Machine-learning estimates for known or invented materials

formula; functional; remark; φBn [eV]
NiSi on top of H-terminated diamond(001); ML-r2SCAN with HSE06 band edges; this method failed a lab check; 4.91
HfPt3 on SiGe(001); ML-r2SCAN with HSE06 band edges; this method failed a lab check; 0.72
α-FeSi2 on AlGaN2(10-10); ML-r2SCAN with HSE06 band edges; this method failed a lab check; 1.52
RhSn2 on top of O-terminated diamond(111); ML-r2SCAN with HSE06 band edges; this method failed a lab check; 4.19
ScNi on top of O-terminated diamond(001); ML-r2SCAN with HSE06 band edges; this method failed a lab check; 3.59
HfMo2 on top of H-terminated diamond(111); ML-r2SCAN with HSE06 band edges; this method failed a lab check; 4.23
VIr on AlN(000-1); ML-r2SCAN with HSE06 band edges; this method failed a lab check; 2.04
ScCu2Ga on c-BN(110); ML-r2SCAN with HSE06 band edges; this method failed a lab check; 2.82
Gd3Si5 on top of AlGaN2(0001); ML-r2SCAN with HSE06 band edges; "this method failed a lab check; 4f levels left out"; 1.21
Ca5Ge3 on top of AlN(000-1); ML-r2SCAN with HSE06 band edges; this method failed a lab check; 3.02
TaCr2 on top of Si(110); ML-r2SCAN with HSE06 band edges; this method failed a lab check; 0.47
VRh on top of GaN(10-10); ML-r2SCAN with HSE06 band edges; this method failed a lab check; 0.78
Ni2Si on top of 4H-SiC(000-1); ML-r2SCAN with HSE06 band edges; this method failed a lab check; 1.27
RhPb on top of β-Ga2O3(100); ML-r2SCAN with HSE06 band edges; this method failed a lab check; 0.41
VRh3 on In2AsP(001); ML-r2SCAN with HSE06 band edges; this method failed a lab check; 0.08
Zr6FeAl2 on top of β-Ga2O3(-201); ML-r2SCAN with HSE06 band edges; this method failed a lab check; -0.28
HfN on AlGaN2(0001); ML-r2SCAN with HSE06 band edges; this method failed a lab check; 1.59
Rh2Sn on top of AlGaSb2(001); ML-r2SCAN with HSE06 band edges; this method failed a lab check; 0.52
Ni3Sn4 on top of AlGaN2(10-10); ML-r2SCAN with HSE06 band edges; this method failed a lab check; 2.05
GdSi on top of AlGaN2(10-10); ML-r2SCAN with HSE06 band edges; "this method failed a lab check; 4f levels left out"; 1.68
HfMo2 on 3C-SiC(001); ML-r2SCAN with HSE06 band edges; this method failed a lab check; 0.42
VB2 on c-BN(001); ML-r2SCAN with HSE06 band edges; this method failed a lab check; 2.84
Nb3Au2 on GaN(10-10); ML-r2SCAN with HSE06 band edges; this method failed a lab check; 0.78
TaPt3 on Si(001); ML-r2SCAN with HSE06 band edges; this method failed a lab check; 0.62
YIn on top of SiGe(001); ML-r2SCAN with HSE06 band edges; this method failed a lab check; 0.33
CaMg2 on top of ZnO(0001); ML-r2SCAN with HSE06 band edges; this method failed a lab check; -0.23
Hf5Si3 on top of InP(110); ML-r2SCAN with HSE06 band edges; this method failed a lab check; 0.32
LaPt2 on top of CdSe(0001); ML-r2SCAN with HSE06 band edges; this method failed a lab check; -0.53
YAs on CdSe(0001); ML-r2SCAN with HSE06 band edges; this method failed a lab check; -0.26
YPt3 on top of 3C-SiC(110); ML-r2SCAN with HSE06 band edges; this method failed a lab check; 0.62
V3Pd on top of Si(111); ML-r2SCAN with HSE06 band edges; this method failed a lab check; 0.43
NbAu2 on top of InGaP2(110); ML-r2SCAN with HSE06 band edges; this method failed a lab check; 0.89